Surrogate-model predictions

1. sapphire (Al2O3), Be interstitial next to an extra, interstitial O atom: ML-HSE06 (remark: shallow levels aren't counted) CBM-referenced depth of ε(+3/+2) 7.91 eV
2. β-Si3N4, Mg_Si-Ta_Si pair: surrogate HSE06 (remark: shallow levels aren't counted) -2/-3 level below the conduction band minimum 0.19 eV